Learned estimates of DFT results for materials that may not exist (not first-principles results).

With ML-HSE06, on the structure from r²SCAN, we obtain for BaReO₃ (space group Pm3̄m) an electronic permittivity in HSE06 of 6.40.
With ML-r²SCAN, we obtain for CaAlF₅ (space group C2/c) an electronic permittivity of 1.95.
With ML-r²SCAN, we obtain for the (001) surface of Ca3PbSn4O12 (space group Pmmn) an ionization potential of 5.45 eV.
Calculations on Na₃Zr₆N₈ (space group P3̄m1) with ML-r²SCAN yield a shear modulus of 65 GPa.
With ML-HSE, we obtain for BiCaSe₂I (space group C2/m) an electronic permittivity of 7.02.
Calculations on amorphous Hf59Y41 oxide with ML-r²SCAN (remark: a learned potential made the glass) yield a static dielectric constant of 19.3.
With ML-r²SCAN, we obtain for ORu₄ZnGa₂ (space group P4/mmm) a bulk modulus of 230 GPa.
Calculations on an AgScO₂ (0001)/KNdS₂ (0001) heterostructure with ML-r²SCAN+rVV10 with HSE06 band edges (remark: 4f levels left out) yield a valence offset (film less substrate) of 0.54 eV.
With ML-r²SCAN+rVV10, we obtain for HgIn (011̄2)/SrSi₆Sb₈ (100) [Imm2] (remark: this method failed a lab check) a work of separation of 0.91 J/m².
With ML-r²SCAN, we obtain for Sr₃MgO₄ (space group P4/mmm) a predicted band gap of 3.33 eV.
With ML-r²SCAN+U, we obtain for CaBa₂F₆ (space group P1) a mean electron mass of 0.58 electron masses.
Calculations on Gd₃ScSi₂Ni₁₀ (space group P3̄1m) with ML-r²SCAN yield a plasma frequency of 2.53 eV.
With ML-r²SCAN, we obtain for LiNbPd16Zn8N6 (space group Fm-3m) a bulk modulus of 179 GPa.
With ML-r²SCAN+rVV10, we obtain for a Mg₁₅Ga₁₂FeBi₃Sb₄(120) slab (space group P2) a surface energy of 0.72 J/m².
With ML-DD-RSH-CAM, we obtain for lithium at the copper position in SrCuF₄ (space group Cmc2₁) (remark: further charges may be stable) a transition level above valence band (0/-1) of 3.79 eV.
With ML-r²SCANh, we obtain for Be8Cd7PbGe16P32 (space group I-4) a predicted band gap of 0.38 eV.
Calculations on RbSr(SiO₃)F (space group P6̄m2) with ML-r²SCAN yield a bulk modulus of 70 GPa.
Calculations on Na₅Y₃Bi₂Te₁₀ (space group Fd3̄m) with ML-r²SCAN+rVV10 (remark: without LO-TO splitting) yield a top optical phonon of 184 cm⁻¹.
Calculations on Mg₆HfS₈ (space group Fm3̄m) with ML-r²SCAN yield a mean electron mass of 0.75 electron masses.
With ML-r²SCAN+U, with HSE06's ε∞, we obtain for Zr₅O₉ (space group P1̄) a static permittivity of 24.0.
Calculations on Pb(001) on Sr-ended SrHfO3(010) (orthorhombic perovskite structure) with ML-r²SCAN+rVV10 with HSE06 band edges yield an electron barrier of 2.82 eV.
With ML-r²SCAN with HSE06's shift, we obtain for amorphous Ti42Hf39Zr19 oxide (remark: a learned potential made the glass; this method failed a lab check) a predicted Tauc gap of 4.25 eV.
Calculations on a NiPdTeO₆(0001) slab (space group P3̄1c) with ML-r²SCAN yield an ionization potential of 7.26 eV.
With ML-HSE06 on a learned potential's paths, we obtain for rubidium vacancy diffusion in Rb₂O (space group Fm3̄m) (ion charge: 1, path: the easiest) a migration barrier of 0.20 eV.